Machine-learning estimates, not calculations

Within surrogate HSE06, a nearest-neighbor pair of Sn substituting for Si and K replacing a Si atom in α-quartz SiO2 is found to have a binding energy (positive if they attract) (K_Si(-1) + Sn_Si(0) → K_Si–Sn_Si(-1)) of 0.89 eV.
The C interstitial adjacent to Mg occupying one Be site in wurtzite BeO was studied in ML-predicted HSE06 (remark: shallow levels aren't counted), where its +1/0 ionization level above the VBM equals 3.99 eV.
Within ML-predicted HSE06, Hf on Al's site next to Y on Al's site in alpha-Al2O3 is found to have a binding energy with the Fermi level at the conduction band's bottom of 0.9 eV.
A boron atom occupying a tungsten site next to a tantalum atom occupying a tungsten site in 2H-WS2 was studied in ML-HSE06, where its complex binding energy for total charge 0 equals 0.39 eV.
Within ML-predicted HSE06, Ba on Hf's site next to interstitial Ni in monoclinic HfO2 (remark: shallow levels aren't counted) is found to have a (+3/+2) level measured from the valence band maximum of 0.65 eV.
A nearest-neighbor pair of Zr replacing a Zn atom and Cu replacing a Zn atom in wurtzite ZnO was studied in ML-estimated HSE06 (remark: shallow levels aren't counted), where its +2/+1 charge-state transition energy above the VBM equals 1.85 eV.
A vacancy on the silicon site next to interstitial iron in 3C-SiC [F-43m] was studied in surrogate HSE06 (remark: shallow levels aren't counted), where its +2/+1 ionization level above the VBM equals 0.66 eV.
Within ML-predicted HSE06, Mo on Ga's site next to Sr on Ga's site in monoclinic Ga2O3 (remark: shallow levels aren't counted) is found to have an energy of the +2/+1 transition below the conduction band bottom of 2.43 eV.
Within ML-estimated HSE06, the S_O-Si_Zr pair in Hf0.5Zr0.5O2 in hafnia's polar orthorhombic form, with Hf and Zr in alternate (001) planes is found to have a binding energy (positive if they attract) (between neutral defects) of 1.6 eV.
Within surrogate HSE06, S at a N site next to an extra, interstitial Be atom in wurtzite GaN is found to have a stabilization energy of the pair in S_N(+1) + Be_i(+2) → S_N–Be_i(+3) of -1.13 eV.
Within ML-HSE06, Li on Sn's site next to Sr on Sn's site in rutile SnO2 is found to have a binding energy associated with Li_Sn(-1) + Sr_Sn(-1) → Li_Sn–Sr_Sn(-2) of 1.53 eV.
Within estimated HSE06, Cd substituting for Si paired with a Ge atom occupying a Si site in β-Si3N4 is found to have an energy gain upon Cd_Si(-2) + Ge_Si(0) → Cd_Si–Ge_Si(-2) of -0.06 eV.